Machine-learning estimates, not calculations

1. WC (10-10) [P-6m2] on VB2 (10-12) [P6/mmm]: ML-predicted r²SCAN+rVV10 work of separation per unit area 4.15 J/m^2